A fitted model's guesses for known or invented materials

Crystal & Space group & Theory & Interband ε2 (2 eV) \\
\hline
Bi2Ag3Zn2 & C2/m & ML-r2SCAN meta-GGA & 25.3 \\
La2Au3 & P4/nmm & ML-r2SCAN meta-GGA & 11.3 \\
Ti$_{2}$RhPt & Cmcm & ML-r2SCAN meta-GGA & 23.7 \\
YAl$_{2}$MgRh$_{4}$ & R-3m & ML-r2SCAN meta-GGA & 18.2 \\
ScGaCa2 & P4/mmm & ML-r2SCAN meta-GGA & 10.0 \\
Mg4Au2Zr & R-3m & ML-r2SCAN meta-GGA & 20.9 \\
Ca3Co13B2 & P6/mmm & ML-r2SCAN meta-GGA & 19.2 \\
Sm$_{9}$Ir$_{2}$Rh$_{4}$S$_{6}$ & Pmma & ML-r2SCAN meta-GGA & 11.7 \\
CaLa$_{2}$Ni$_{2}$ & P4/mbm & ML-r2SCAN meta-GGA & 20.1 \\
Sr$_{2}$ScFe$_{4}$Sb$_{3}$ & P-4m2 & ML-r2SCAN meta-GGA & 13.8 \\
Ag$_{5}$Se$_{3}$ & C2/m & ML-r2SCAN meta-GGA & 6.8 \\
La4SiSbS2 & P2/m & ML-r2SCAN+rVV10 & 6.9 \\
Mg$_{5}$Al$_{3}$In$_{3}$Cu$_{5}$ & I-4 & ML-r2SCAN meta-GGA & 19.3 \\
Ga$_{6}$In & P4mm & ML-r2SCAN meta-GGA & 31.7 \\
ZrMg$_{8}$ & I4/mmm & ML-r2SCAN meta-GGA & 25.4 \\
Ag$_{9}$Au$_{2}$Zn & Cmmm & ML-r2SCAN meta-GGA & 1.71 \\